Machine-learning estimates, not calculations

4H-CSi, (In_C + Na_i) complex | surrogate HSE06 | pairing energy for In_C (q = -1) + Na_i (q = +1) ⇌ (In_C-Na_i) (q = 0) (positive if bound) 0.9 eV